Crystal, Method, Remark, Schottky barrier height for electrons [eV]
NiSi(001) [Pnma]/Sr3P2O8(0001) [R-3m] contact, ML-r2SCAN+rVV10 with HSE06 band edges, this method failed a lab check, 3.08
Sr(0001) [P6_3/mmc]/CaMg2Sb2(0001) [P-3m1] contact, ML-r2SCAN+rVV10 with HSE06 band edges, this method failed a lab check, 0.29
Nb3Ge(100) [Pm-3n]/Ba2In2O5(100) [Ima2] contact, ML-r2SCAN+rVV10 with HSE06 band edges, this method failed a lab check, 0.03
Ag(111) [Fm-3m]/CdO(100) [Fm-3m] contact, ML-r2SCAN+rVV10 with HSE06 band edges, this method failed a lab check, -0.73
I4/mcm Hf2Ge(211) on C2/m In2Ge2O7(010), ML-r2SCAN+rVV10 with HSE06 band edges, this method failed a lab check, -0.06
"Co2MnGe(100) [Fm-3m]/Si3Ge(210) [P-4m2] [diamond structure (310)] contact, lattice match 4", ML-r2SCAN+rVV10 with HSE06 band edges, this method failed a lab check, 0.44
CuMnAs(100) [P4/nmm]/KLaTe2(0001) [R-3m] contact, ML-r2SCAN+rVV10 with HSE06 band edges, this method failed a lab check, 1.54
Ta2N(0001) [P-31m]/SrMg2As2(10-11) [P-3m1] contact, ML-r2SCAN+rVV10 with HSE06 band edges, this method failed a lab check, 0.20